Estimated by a model fitted to DFT

According to ML-predicted r2SCAN+rVV10, Pnnm NiSb2(010) on Pm-3m VRh3(110) has a work of interfacial separation of 4.03 J/m².